Surrogate-model predictions

HfZrO4 in Pc, silver atom occupying a hafnium site paired with potassium replacing a zirconium atom, an ordered alloy / ML-predicted HSE06 (remark: shallow levels aren't counted) / (-2/-3) level measured from the valence band maximum 1.85 eV
Ga2O3, B_i [+1], β-phase / surrogate HSE06 / migration enthalpy 1.31 eV
m-HfO2, hafnium vacancy beside lithium in place of one hafnium atom / ML-HSE06 (remark: shallow levels aren't counted) / -4/-5 ionization level above the VBM 2.56 eV
4H-SiC in P63mc, Si substituting for C as a nearest neighbour of Se occupying one Si site / ML-predicted HSE06 / complex binding energy, Se_Si(+2) + Si_C(0) → Se_Si–Si_C(+2) 0.98 eV
θ-Al2O3 in C2/m, complex of Mg on the Al site and substitutional Zr on the Al sublattice / ML-predicted HSE06 / complex binding energy, Mg_Al(-1) + Zr_Al(+1) → Mg_Al–Zr_Al(0) 0.64 eV
α-quartz SiO2 in P3221, Na interstitial beside substitutional Cu on the Si sublattice / ML-estimated HSE06 / binding energy (positive if they attract) (Cu_Si(0) + Na_i(+1) → Cu_Si–Na_i(+1)) 0.78 eV
zinc-blende GaAs in F-43m, complex of a Cu_Ga substitution and Ni on the Ga site / ML-estimated HSE06 / pair binding energy (Cu_Ga(0) + Ni_Ga(-1) → Cu_Ga–Ni_Ga(-1)) 0.15 eV
rock-salt MgO, Sn on the Mg sublattice immediately neighbouring one Al atom in place of a host Mg atom / ML-predicted HSE06 (remark: shallow levels aren't counted) / ε(+1/0) referenced to the valence band edge 5.93 eV
h-BN in P63/mmc, Be on B's site next to Mn on B's site / estimated HSE06 (remark: shallow levels aren't counted) / transition level for 0/-1 relative to the VBM 2.52 eV
baddeleyite (ZrO2), B on Zr's site next to interstitial F / ML-predicted HSE06 / equilibrium binding energy at the conduction band's bottom 0.24 eV
bixbyite Y2O3, aluminum in place of one yttrium atom next to lanthanum in place of one yttrium atom / ML-estimated HSE06 / reaction energy gain for Al_Y(0) + La_Y(0) → Al_Y–La_Y(0) 0.24 eV
bixbyite In2O3, Be_In-P_In pair / ML-estimated HSE06 (remark: shallow levels aren't counted) / +2/+1 level, VBM-referenced 0.78 eV
2H-AlN, As atom occupying an Al site next to B replacing an Al atom / ML-HSE06 / binding energy (attraction positive) for As_Al(0) + B_Al(0) → As_Al–B_Al(0) 0.56 eV
bulk 2H-WS2, Ta_W-Y_W complex / estimated HSE06 (remark: shallow levels aren't counted) / transition level for -1/-2 relative to the VBM 0.82 eV
wurtzite GaN in P63mc, vacancy of N next to interstitial Be / ML-predicted HSE06 / binding energy of the pair in charge state +1 2.68 eV
cuprite Cu2O, Li_Cu-S_O complex / ML-HSE06 / neutral complex dissociation energy -0.12 eV
beta-Si3N4, nitrogen vacancy next to an oxygen interstitial / ML-estimated HSE06 (remark: shallow levels aren't counted) / +1/-1 ionization level above the VBM 1.88 eV